Values estimated by a neural network for possibly hypothetical materials.

| crystal | space group | case | functional | remark | result |
|---|---|---|---|---|---|
| CuTi3Hf2SnTe2 | P-3m1 | - | ML-r²SCAN+rVV10 | - | formation enthalpy -0.5 eV atom⁻¹ |
| Ba2InO3F | P4/nmm | - | ML-r2SCAN meta-GGA | - | shear modulus 37 GPa |
| Tm5Mg32Si12Rh14 | Fdd2 | - | ML-r2SCAN meta-GGA | - | incompressibility 91 GPa |
| HfLu2SiSe2S4 | R3m | - | ML-r2SCAN meta-GGA | - | formation enthalpy -1.6 eV atom⁻¹ |
| PbHf0.75Ti0.25O3/SrZrO3 heterostructure on a (001) Ba0.5Sr0.5TiO3 substrate | - | - | an ML model of a dielectric-dependent hybrid + SOC | this method failed a lab check | electron barrier from the first layer into the second layer 1.5 eV |
| Au2O(TeO3)2 | Pba2 | - | ML-r²SCAN+rVV10 | - | average electron effective mass 1.2 mₑ |
| AlN (10-10) with a ZrRh3 overlayer | - | - | ML-r²SCAN with HSE06 band edges | this method failed a lab check | n-SBH 2.9 eV |
| VLa7O7Se5 | Cmcm | Se vacancy (v_Se) diffusion, ion charge: 3, path: the easiest | ML-r²SCAN on a learned potential's paths | - | activation energy for migration 1.2 eV |